crystal & symmetry & case & theory & heat capacity at constant volume (C$_{v}$) [MJ/(m³ K)] \\
\hline
Li$_{3}$PS$_{4}$ (lithium tetrathiophosphate) & P$\bar{4}$2c & evaluated at temperature T = 300 K & ML-r²SCAN & 1.7 \\